* Pm-3m FeNi3(111) on R-3m Bi2Te3(0001): ML-r2SCAN+rVV10 (remark: this method failed a lab check) work per unit area to separate the interface into two free surfaces 1.37 J/m^2
* LaMg(100) [Pm$\bar{3}$m] on top of AlInP$_2$(100) [P$\bar{4}$m2] [zincblende (110)]: ML-r2SCAN+rVV10 (remark: this method failed a lab check) work per unit area to separate the interface into two free surfaces 2.24 J/m^2
* zinc sulfide (110) [F$\bar{4}$3m] on top of IrGe$_4$(10$\bar{1}$1) [P3$_1$21]: ML-r2SCAN+rVV10 (remark: this method failed a lab check) work per unit area to separate the interface into two free surfaces 0.76 J/m^2
* Rb$_2$PtS$_2$(001) [Immm] on top of dimolybdenum carbide (010) [Pbcn]: ML-r2SCAN+rVV10 (remark: this method failed a lab check) work per unit area to separate the interface into two free surfaces 0.87 J/m^2